| Compound | Symmetry | Case | Functional | Remark | (+/0) defect level above the top of the valence band [eV] |
|---|---|---|---|---|---|
| Y2TeO6 | P321 | Br_O defect | ML-HSE06 | further charges may be stable | 3.73 |
| Pb2(BO3)Br | P321 | Cl_O defect | ML-DD-RSH-CAM | further charges may be stable | 4.21 |
| Sr3As4 | Fdd2 | Tb on As's site | ML-HSE06 | further charges may be stable; 4f levels left out | 0.71 |
| Ba2HfTiO6 | P4mm | I_O defect | ML-r²SCAN with HSE06 band edges | further charges may be stable | 3.55 |
| TlCoHfS3 | P2_1/m | S_Tl defect | ML-HSE06 | further charges may be stable | 0.35 |
| Be5Po3Se2 | I-4m2 | Po vacancy | ML-r²SCAN with HSE06 band edges | further charges may be stable | 0.97 |
| K3BAs2 | C2/c | Mn on B's site | ML-DD-RSH-CAM | further charges may be stable | 0.19 |
| RbCdScTe3 | Cmcm | Gd_Rb defect | ML-HSE06 | further charges may be stable; 4f levels left out | 1.48 |
| Al2O3 | R-3c | Mg_Al defect | ML-HSE06 | further charges may be stable | 0.35 |
| Na2CdGeTeSe2S | Fmm2 | In_Cd defect | ML-HSE06 | further charges may be stable | 1.61 |
| MgP2O6 | C2/c | Cu_Mg defect | ML-r²SCAN with HSE06 band edges | further charges may be stable | 1.13 |
| LaAl4C3N | C2/m | N_Al defect | ML-r²SCAN with HSE06 band edges | further charges may be stable | 0.66 |
| NaBe4N3 | Cmcm | Mn_Be defect | ML-HSE06 | further charges may be stable | 1.68 |
| InAlN2 | Pna2_1 | Cr_Al defect | ML-DD-RSH-CAM | further charges may be stable | 2.17 |
| orthorhombic Ba2In2O5 | - | In_i defect | ML-DD-RSH-CAM | further charges may be stable | 3.17 |
| TlPt2Se3 | P-3m1 | Br_Se defect | ML-HSE06 | further charges may be stable | 0.60 |